Estimates for ideal, clean interfaces

| formula | functional | remark | result |
|---|---|---|---|
| orthorhombic MoGe2(001)/orthorhombic BaCO3(001) | ML-estimated r²SCAN+rVV10 | this method failed a lab check: work of separation | work of separation (WoS) 0.73 J/m^2 |
| orthorhombic LaYO3(100)/monoclinic TiS3(001) | ML-estimated r²SCAN+rVV10 | - | work of separation (WoS) 0.58 J/m^2 |
| P6/mmm LaCu2(10-11) on P-3m1 CaMg2N2(10-11) | ML-estimated r²SCAN+rVV10 | this method failed a lab check: work of separation | work of separation (WoS) 1.11 J/m^2 |
| γ-Ni(110)/tetragonal Bi2O2Te(103) | ML-estimated r²SCAN+rVV10 | this method failed a lab check: work of separation | work of separation (WoS) 2 J/m^2 |
| P63/mmc TaS2(0001) on Pnma NiSi(111) | ML-estimated r²SCAN+rVV10 | - | work of separation (WoS) 1.71 J/m^2 |
| hexagonal Sc5Ge3(10-11)/cubic MgAg(111) | ML-estimated r²SCAN+rVV10 | - | work of separation (WoS) 2.11 J/m^2 |
| Pnma Ru2Si(010) on Pm-3m CsHgF3(110) | ML-estimated r²SCAN+rVV10 | this method failed a lab check: work of separation | work of separation (WoS) 1.62 J/m^2 |
| TiAl(101)/MoN(10−10) (δ-MoN structure) stack | ML-estimated r²SCAN+rVV10 | this method has passed no lab check, and failed one on pairs that react | interfacial cleavage energy 3.42 J/m^2 |
| NaCl-type PaN(111)/SiC(100) [F-43m] | ML-estimated r²SCAN+rVV10 | this method failed a lab check: work of separation | work of separation (WoS) 5.37 J/m^2 |
| I41/amd WB(001) on P-6m2 ZrTe(11-20) | ML-estimated r²SCAN+rVV10 | - | work of separation (WoS) 2.47 J/m^2 |
| tetragonal MnPd(001)/3C-Ag(111) | ML-estimated r²SCAN+rVV10 | - | work of separation (WoS) 2.46 J/m^2 |
| orthorhombic RbO(011)/orthorhombic Rb2PtS2(011) | ML-estimated r²SCAN+rVV10 | - | work of separation (WoS) 0.27 J/m^2 |